Estimates, from a fitted model

# ML-estimated energy gap [electron volts]; ML-estimated Debye temperature [kelvins]; ML-estimated energy of formation [eV atom⁻¹]
strontium zinc aluminum oxide (Sr₂.₉₉Zn₀.₀₁Al₂O₆), 5.39 487 -3.33
rubidium vanadium silver oxide (RbVAg₂O₄) (Ama2, no. 40), 2.38 216 -1.57
Y0.56Al0.44N (P63mc), 3.44 542 -1.70
PbSnGeSe₄, 1.09 170 -0.41
potassium europium zinc oxide (KEuZnO₃) (Cmcm, no. 63), 2.98 323 -2.46
tantalum oxide (TaO₃), 3.75 413 -2.91
Ca₃SiAu₀.₁₂O₄Cl₁.₈₈, 5.60 416 -3.20
CsLa3SiO7, 5.40 345 -3.47
silver sodium oxide (Ag₁.₂₅Na₀.₇₅O₃), 1.60 293 -0.46
Sr₂V₄Te₃O₁₈, 2.53 340 -2.18
strontium manganese cobalt oxide (Sr₀.₀₁Mn₀.₉₉CoO₃), 1.38 543 -1.70
lithium lutetium telluride (LiLuTe₂), 1.91 194 -1.41
rubidium aluminum hydride (RbAlH₄), 6.17 235 -0.29
SrCa₂TeO₆, 4.12 476 -2.70
BaCu₂Ge₀.₁Sn₀.₉Se₄, 1.61 217 -0.84
TbAgS2, 2.24 235 -1.53
Ga₆Mn₂Ge₃Te₂S₃, 1.24 240 -0.50
P₂C₂Se, 2.86 159 0.60
cerium magnesium cobalt sulfide (Ce₂MgCoS₅), 1.32 299 -1.80
Rb₃Sb₂Br₈.₂I₀.₈, 2.31 134 -1.22
AgGaGe₂O₆, 3.45 412 -1.74
cesium samarium selenide (CsSmSe₂), 2.89 199 -1.99
Sm₃Ba₂P₅O₁₉, 7.00 411 -3.27
BiHgSO, 1.63 153 -0.65
GaP₀.₀₂Sb₀.₉₈, 0.69 272 -0.22
magnesium zinc selenide (Mg₀.₆₁Zn₀.₃₉Se), 3.53 260 -1.25
CaBa₄B₃O₉F, 5.72 341 -3.21
Cu₂GeSe₀.₉₇S₂.₀₃, 1.45 294 -0.36
terbium vanadium chromium oxide (Tb₂VCrO₇), 2.27 451 -3.17
V₂SeO₄, 1.13 371 -2.04
Na5GeSb3, 0.86 205 -0.42
AsLaS₂O₈, 5.90 327 -2.06